an ML model of a dielectric-dependent hybrid + spin-orbit coupling gives the β-Al1.5In0.25Ga0.25O3/β-Al0.75In0.25GaO3 heterojunction on a (001) β-In0.25Ga1.75O3 substrate (remark: this method failed a lab check) a CBO (β-Al0.75In0.25GaO3 − β-Al1.5In0.25Ga0.25O3) of -0.42 eV.
ML-r2SCAN predicts that Bi2PtRh [P-3m1] has a shear elastic modulus of 36.4 GPa.